Surrogate-model predictions

With ML-r2SCAN meta-GGA, we obtain for Mn5Al3Ga27 (P4/mmm) a ρ × λ (worst axis) of 33.7 ×10⁻¹⁶ Ω m².
With ML-r2SCAN meta-GGA, we obtain for LuSi4 (P4/mbm) a ρ × λ (worst axis) of 24.8 ×10⁻¹⁶ Ω m².
With ML-r2SCAN meta-GGA, we obtain for InCrP3 (P2_1/m) a ρ × λ (worst axis) of 139 ×10⁻¹⁶ Ω m².
Calculations on Ba2MgPd16 (R3m) with ML-r2SCAN meta-GGA yield a ρ × λ (worst axis) of 21.8 ×10⁻¹⁶ Ω m².
Calculations on Sr2RuMnGa4 (Amm2) with ML-r2SCAN meta-GGA yield a ρ × λ (worst axis) of 56 ×10⁻¹⁶ Ω m².
Calculations on LaCuAu (P-6m2) with ML-r2SCAN meta-GGA yield a ρ × λ (worst axis) of 15.6 ×10⁻¹⁶ Ω m².
With ML-r2SCAN meta-GGA, we obtain for BaSr2Cu (R-3m) a ρ × λ (worst axis) of 43.1 ×10⁻¹⁶ Ω m².
Calculations on ScVFePt4Au (P3m1) with ML-r2SCAN meta-GGA yield a ρ × λ (worst axis) of 39.6 ×10⁻¹⁶ Ω m².